Output of a DFT surrogate for known or invented materials (not calculations)

ordered Hg0.5Cd0.5Te(110) slab (I-42d), from the bulk band edges
functional: ML-HSE06 hybrid DFT
ionization potential: 5.48 eV

Li2AlB5O10 (P2_1/c)
functional: ML-r2SCAN meta-GGA
predicted band gap: 6.39 eV

TbTi2Rh9 (P4/mmm)
functional: ML-r2SCAN meta-GGA
formation energy: -0.62 eV/atom

Li6PS5At (Cc)
functional: ML-HSE06 hybrid DFT
predicted band gap: 3.13 eV